Surrogate-model predictions

1. SiC, 0 state of O on C moving with a neighbouring V_C, 3C: estimated HSE06 activation energy for migration 3.98 eV
2. bixbyite In2O3, one K atom in place of a host In atom adjacent to Ge substituting for In: ML-HSE06 charge-conserving binding energy for Ge_In(+1) + K_In(-2) → Ge_In–K_In(-1) 1.12 eV